Machine-learning estimates, not calculations

Formula	Functional	Remark	Result
ZrH2 (112) (I4/mmm) on a TiRe (100) (Pm-3m) substrate	surrogate r2SCAN+rVV10	-	ideal work of separation (W_sep) 3.8 J/m²
TiRu (110) (Pm-3m) on a Rh (110) (Fm-3m) substrate	surrogate r2SCAN+rVV10	-	ideal work of separation (W_sep) 5.1 J/m²
NbAu2 (10-11) (P6/mmm) on a ZrGe2 (010) (Cmcm) substrate	surrogate r2SCAN+rVV10	-	ideal work of separation (W_sep) 3.1 J/m²
MoB2 (10-11) (R-3m) on an YGe3 (001) (Cmcm) substrate	surrogate r2SCAN+rVV10	-	ideal work of separation (W_sep) 3.2 J/m²
Im-3m Li(111) on Im-3m K(111)	surrogate r2SCAN+rVV10	-	ideal work of separation (W_sep) 0.4 J/m²
VH2 (110) (Fm-3m) on a ZrAl3 (001) (I4/mmm) substrate	surrogate r2SCAN+rVV10	-	ideal work of separation (W_sep) 2.7 J/m²
LuPd (110) (Pm-3m) on a ScPO4 (110) (I41/amd) substrate	surrogate r2SCAN+rVV10	this method failed a lab check: work of separation	ideal work of separation (W_sep) 1.2 J/m²
NiSi2 (110) (Fm-3m) on a Ta2N (10-10) (P-31m) substrate	surrogate r2SCAN+rVV10	-	ideal work of separation (W_sep) 3 J/m²
Ag (001) bonded to ZrSi (111)	surrogate r2SCAN+rVV10	this method has passed no lab check, and failed one on pairs that react	separation work 2.2 J/m²
Bi (01-12) (R-3m) on a Cu3Ge (001) (Pmmn) substrate	surrogate r2SCAN+rVV10	-	ideal work of separation (W_sep) 1.3 J/m²
Fm-3m Ir(111) on I4/mcm SrS2(100)	surrogate r2SCAN+rVV10	this method failed a lab check: work of separation	ideal work of separation (W_sep) 2.2 J/m²
I4/mmm Pt2Si(112) on Fm-3m TbTe(100)	surrogate r2SCAN+rVV10	-	ideal work of separation (W_sep) 1.9 J/m²